Estimates for ideal, clean interfaces

estimated r2SCAN+rVV10 predicts that the NbP(001) (I4_1md)/Nb5Si3(100) (I4/mcm) interface has an ideal work of separation of 4.4 J m-2.

estimated r2SCAN+rVV10 gives TiN(001) on a B-terminated TaB2(0001) substrate (remark: this method has passed no lab check, and failed one on pairs that react) an ideal work of separation of 2 J m-2.

estimated r2SCAN+rVV10 predicts that the W(110) (Im-3m)/CsPbBr3(010) (Pnma) interface (remark: this method failed a lab check: work of separation) has an ideal work of separation of 1.3 J m-2.

estimated r2SCAN+rVV10 predicts that the LaRh2(111) (Fd-3m)/CuNbO3(021) (C2/m) interface (remark: this method failed a lab check: work of separation) has an ideal work of separation of 2 J m-2.

estimated r2SCAN+rVV10 gives the K(111) (Im-3m)/La2O3(0001) (P-3m1) interface (remark: this method failed a lab check: work of separation) an ideal work of separation of 0.3 J m-2.

estimated r2SCAN+rVV10 predicts that the HfSiO4(110) (I4_1/amd)/GdNbO4(010) (C2/c) interface has an ideal work of separation of 1 J m-2.

estimated r2SCAN+rVV10 predicts that Sc(0001) on a polar orthorhombic hafnia-structured HfO2(210) substrate (remark: this method failed a lab check: a work of adhesion's change between two substrates) has an ideal work of separation of 2.2 J m-2.

estimated r2SCAN+rVV10 predicts that Cu(111) on a Li3PO4(010) substrate (remark: this method failed a lab check: a work of adhesion's change between two substrates) has an ideal work of separation of 0.6 J m-2.

estimated r2SCAN+rVV10 predicts that the Mg2Ge(110) (Fm-3m)/Ag2SiS3(001) (P2_1/c) interface has an ideal work of separation of 0.8 J m-2.

estimated r2SCAN+rVV10 predicts that the TbTe(100) (Fm-3m)/Ti2AlN(0001) (P6_3/mmc) interface has an ideal work of separation of 2.3 J m-2.

estimated r2SCAN+rVV10 predicts that the Ba2Nb5O9(001) (P4/mmm)/LuMg(100) (Pm-3m) interface has an ideal work of separation of 2.4 J m-2.

estimated r2SCAN+rVV10 predicts that Ga(010) on a β-gallia-structured Al2O3(100) substrate (remark: this method failed a lab check: a work of adhesion's change between two substrates) has an ideal work of separation of 0.3 J m-2.

estimated r2SCAN+rVV10 predicts that CoAl(110) on a HfSi2(111) substrate (remark: this method has passed no lab check, and failed one on pairs that react) has an ideal work of separation of 3.2 J m-2.

estimated r2SCAN+rVV10 predicts that P63/mmc Zr(10-11) on I-4 ZnIn2Se4(001) (remark: this method failed a lab check: work of separation) has an ideal work of separation of 3 J m-2.

estimated r2SCAN+rVV10 gives Fm-3m LaS(100) on I4/mmm Ba4Sb2O(001) (remark: this method failed a lab check: work of separation) an ideal work of separation of 0.5 J m-2.

estimated r2SCAN+rVV10 predicts that Pb(001) on a CaCO3(10−14) substrate (remark: this method failed a lab check: a work of adhesion's change between two substrates) has an ideal work of separation of 0.3 J m-2.

estimated r2SCAN+rVV10 predicts that P42/mnm CoF2(100) on I41/amd TiO2(101) has an ideal work of separation of 0.9 J m-2.

estimated r2SCAN+rVV10 predicts that the ZnAl2Se4(100) (I-4)/ZnO(11-20) (P6_3mc) interface has an ideal work of separation of 0.5 J m-2.

estimated r2SCAN+rVV10 gives the ZrH2(101) (I4/mmm)/CuAl2(101) (I4/mcm) interface an ideal work of separation of 2.1 J m-2.

estimated r2SCAN+rVV10 predicts that the MnGa(001) (P4/mmm)/Pt3Si(10-1) (C2/m) interface has an ideal work of separation of 3.8 J m-2.

estimated r2SCAN+rVV10 gives the Ti3O(0001) (P-31c)/RuTe2(111) (Pa-3) interface (remark: this method failed a lab check: work of separation) an ideal work of separation of 3.5 J m-2.

estimated r2SCAN+rVV10 gives the ScAl3(100) (Pm-3m)/LaSe(100) (Fm-3m) interface an ideal work of separation of 1.3 J m-2.

estimated r2SCAN+rVV10 gives Zr(0001) on a rutile-structured GeO2(110) substrate (remark: this method failed a lab check: a work of adhesion's change between two substrates) an ideal work of separation of 3.1 J m-2.

estimated r2SCAN+rVV10 gives the BaZnOS(011) (Cmcm)/MgTe(11-20) (P6_3mc) interface an ideal work of separation of 0.5 J m-2.